Surrogate-model predictions

| compound | symmetry | system | functional | binding energy of the complex (EF at the VBM, > 0 is attractive) [eV] |
|---|---|---|---|---|
| diamond cubic silicon | Fd-3m | Co interstitial complexed with interstitial Si (Co_i–Si_i) | surrogate HSE06 | -0.28 |